Output of a DFT surrogate for real and hypothetical materials:

Task: estimate the ML-r²SCAN+rVV10 result for YSb3Se6 (P63/mmc).
Answer: cohesive energy with SOC 3.5 eV atom⁻¹

Task: estimate the ML-r2SCAN meta-GGA result for Ti<sub>3</sub>NbMn (No. 12).
Answer: cohesive energy with SOC 4.7 eV atom⁻¹

Q: What does ML-r2SCAN meta-GGA give for Sr<sub>2</sub>Pd<sub>3</sub>InNi<sub>4</sub> (No. 115)?
A: The cohesive energy with SOC is 3.9 eV atom⁻¹.

Q: What does ML-r²SCAN+rVV10 give for Cs6AuH3F2 (C2/m)?
A: The cohesive energy with SOC is 2.5 eV atom⁻¹.

Task: estimate the ML-r2SCAN meta-GGA result for Sr2Au5Sn (Cmcm).
Answer: cohesive energy with SOC 3.7 eV atom⁻¹

Task: estimate the ML-r2SCAN meta-GGA result for Sc<sub>4</sub>InSnN (No. 63).
Answer: cohesive energy with SOC 4.8 eV atom⁻¹

Task: estimate the ML-r2SCAN meta-GGA result for CaAu<sub>5</sub>Bi<sub>2</sub> (No. 71).
Answer: cohesive energy with SOC 3.1 eV atom⁻¹

Q: What does ML-r2SCAN meta-GGA give for BiMnHgSe<sub>3</sub> (No. 11)?
A: The cohesive energy with SOC is 2.6 eV atom⁻¹.